Machine-learning estimates, not calculations

ML-estimated r2SCAN+rVV10 predicts that HfH2 (101) deposited on Al (111) has an ideal work of separation of 2.03 J m⁻².

ML-estimated r2SCAN+rVV10 gives Y5Ge3 (0001) deposited on YNi2 (111) an ideal work of separation of 3.26 J m⁻².